Estimated by a model fitted to DFT

With ML-estimated r2SCAN+rVV10, we obtain for the WC-type ZrTe(10-11)/trigonal BaSb2O6(10-12) interface (remark: this method failed a lab check: work of separation) an ideal work of separation of 2.56 J m⁻².
With ML-estimated r2SCAN+rVV10, we obtain for Zn(0001) on PdSi(111) (MnP structure) (remark: this method has passed no lab check, and failed one on pairs that react) an ideal work of separation of 1.64 J m⁻².
Calculations on the orthorhombic Pd3Te2(010)/monoclinic InGa3N4(010) [wurtzite (11-20)] interface with ML-estimated r2SCAN+rVV10 (remark: this method failed a lab check: work of separation) yield an ideal work of separation of 1.51 J m⁻².
Calculations on Pm-3m ScPd3(111) on P3121 GaAsO4(0001) with ML-estimated r2SCAN+rVV10 (remark: this method failed a lab check: work of separation) yield an ideal work of separation of 1.98 J m⁻².
With ML-estimated r2SCAN+rVV10, we obtain for the β-YSF(0001)/α-Mg3Sb2(10-11) interface an ideal work of separation of 0.78 J m⁻².
Calculations on the fcc Au(111)/bcc Nb(111) interface with ML-estimated r2SCAN+rVV10 yield an ideal work of separation of 3.96 J m⁻².
With ML-estimated r2SCAN+rVV10, we obtain for the orthorhombic Hf3AlN(021)/orthorhombic CoGe2(110) interface an ideal work of separation of 3.98 J m⁻².
With ML-estimated r2SCAN+rVV10, we obtain for the γ′-Cu3Al(100)/cubic TiRu(110) interface an ideal work of separation of 3.99 J m⁻².
With ML-estimated r2SCAN+rVV10, we obtain for the cubic ZrRh3(111)/wurtzite-derived Zn2PN3(100) interface (remark: this method failed a lab check: work of separation) an ideal work of separation of 2.28 J m⁻².
Calculations on the monoclinic Ni3Sn4(100)/tetragonal TiAl3(112) interface with ML-estimated r2SCAN+rVV10 yield an ideal work of separation of 3.01 J m⁻².
Calculations on the orthorhombic Pt3Ge2(001)/cubic Li2Se(111) interface with ML-estimated r2SCAN+rVV10 (remark: this method failed a lab check: work of separation) yield an ideal work of separation of 0.56 J m⁻².
With ML-estimated r2SCAN+rVV10, we obtain for the tetragonal GeO2(100)/orthorhombic BaGeO3(001) interface an ideal work of separation of 1.03 J m⁻².
Calculations on the interface between Cu(001) and Y-terminated aluminium diboride-type YB2(0001) with ML-estimated r2SCAN+rVV10 (remark: this method has passed no lab check, and failed one on pairs that react) yield an ideal work of separation of 2.81 J m⁻².
With ML-estimated r2SCAN+rVV10, we obtain for Li(110) on InTaO4(−111) (wolframite structure) (remark: this method failed a lab check: a work of adhesion's change between two substrates) an ideal work of separation of 2.51 J m⁻².
With ML-estimated r2SCAN+rVV10, we obtain for the γ′-Cu3Al(021)/tetragonal BaHfN2(001) interface (remark: this method failed a lab check: work of separation) an ideal work of separation of 1.53 J m⁻².
Calculations on CuZn(110) on Ta-ended Ta2N(10−11) (ε-Fe2N structure) with ML-estimated r2SCAN+rVV10 (remark: this method has passed no lab check, and failed one on pairs that react) yield an ideal work of separation of 3.83 J m⁻².